{"compound": "ZrSiTe6", "space_group": "C2/m, monoclinic", "method": "ML-r²SCAN+rVV10 shifted to the HSE06 gap", "estimated onset above band gap [eV]": 0.18}
{"compound": "AlCdCaKS4", "space_group": "Pc, monoclinic", "method": "ML-r²SCAN+rVV10 shifted to the HSE06 gap", "estimated onset above band gap [eV]": 0.20}
{"compound": "Y2TlCuCl4", "space_group": "Imma", "method": "ML-r²SCAN+rVV10 shifted to the HSE06 gap", "estimated onset above band gap [eV]": 0.24}
{"compound": "K2P2S6", "space_group": "Immm, orthorhombic", "method": "ML-r²SCAN+rVV10 shifted to the HSE06 gap", "estimated onset above band gap [eV]": 0.29}
{"compound": "C6H5BrN2O2", "space_group": "P-1, triclinic", "method": "ML-r²SCAN+rVV10 shifted to the HSE06 gap", "estimated onset above band gap [eV]": 0.07}
{"compound": "AlLi3F6", "space_group": "I-42m, tetragonal", "method": "ML-r²SCAN shifted to the HSE06 gap", "estimated onset above band gap [eV]": 0.18}
{"compound": "B24H30Y4O6P2", "space_group": "P-1, triclinic", "method": "ML-r²SCAN+rVV10 shifted to the HSE06 gap", "estimated onset above band gap [eV]": 0.10}
{"compound": "Cd4Mn3Ta6Ca2O24", "space_group": "P-1, triclinic", "method": "ML-r²SCAN+U shifted to the HSE06 gap", "estimated onset above band gap [eV]": 0.70}
{"compound": "O7H5Cl2N3", "space_group": "P-1, triclinic", "method": "ML-r²SCAN+rVV10 shifted to the HSE06 gap", "estimated onset above band gap [eV]": 0.08}
{"compound": "Pu4CsFr7F24", "space_group": "Cmc2_1, orthorhombic", "method": "ML-r²SCAN shifted to the HSE06 gap", "estimated onset above band gap [eV]": 1.16}
{"compound": "SrAl2O2(OH)4", "space_group": "C2/c", "method": "ML-r²SCAN shifted to the HSE06 gap", "estimated onset above band gap [eV]": 0.22}
{"compound": "Ca10As6O24S", "space_group": "P-3, trigonal", "method": "ML-r²SCAN shifted to the HSE06 gap", "estimated onset above band gap [eV]": 0.43}